| Crystal | Space group | Case | Functional | Remark | Result |
|---|---|---|---|---|---|
| Sr2GaTaO6 | I4/m | Si-for-Ga substitution | ML-DD-RSH-CAM | further charges may be stable | (+/0) thermodynamic transition level above the valence band edge 5.9 eV |
| Nb4RhPt3 | Pmm2 | - | ML-r²SCAN | - | E_form -0.6 eV atom⁻¹ |
| CaFe2O(BO3)2 | R32 | (10-14) surface | ML-r²SCAN+U | - | surface energy per unit area 0.7 J/m^2 |
| Ca2Rh3GaTi4 | R-3m | - | ML-r²SCAN | - | ω_p 2.6 eV |
| MgSc2Co2CuOs | Cmcm | - | ML-r²SCAN, quasi-harmonic to first order | - | α_V/3 at 300 K (r2SCAN) 11 ppm/°C |
| CaAlAtO6 | P-31c | - | ML-r²SCANh | - | high-frequency relative permittivity 3.6 |
| Ga | I4/mmm | single platinum impurity atom | ML-r²SCAN | - | heat of solution ΔH_sol from the pure element -1.0 eV |
| Hf3Mg3Sc2Cu3Rh | P3m1 | - | ML-r²SCAN | - | estimated E_gap 0.0 eV |
| ScGa3P4 | P-43m | interstitial Ga | ML-HSE06 | further charges may be stable | (+/0) thermodynamic transition level above the valence band edge 2.2 eV |
| NbZn5 | P4/mmm | (110) surface plane | ML-r²SCAN | - | work function 4.3 eV |
| Sr4SnAs4 | P42/nmc | - | ML-r²SCAN+rVV10 | - | valence-band hole effective mass 0.9 m_0 |
| CaLaZnSiC12 | R3m | - | ML-r²SCAN, quasi-harmonic to first order | - | α_V/3 at 300 K (r2SCAN) 7 ppm/°C |
| CuMgCaF6 | P4_2nm | - | ML-r²SCAN+U | - | estimated E_gap 2.6 eV |
| Zn0.125Cd0.8125Mg0.0625Te/CdMgTe (Cd content 87.5%) (substrate: Cd0.5Mg0.5Te(110)) | - | - | ML-HSE06 + SOC | this method failed a lab check | conduction band offset ΔE_c (positive if lower in Zn0.125Cd0.8125Mg0.0625Te) 0.1 eV |
| amorphous Ga62Si21Fe11Sc6 oxide | - | - | ML-r²SCAN+rVV10 | a learned potential made the glass | Young's modulus 96 GPa |
| Mg2C3 | Pnnm | - | ML-r²SCAN | - | orientation-averaged linear expansion coefficient α(300 K) 8 ppm/°C |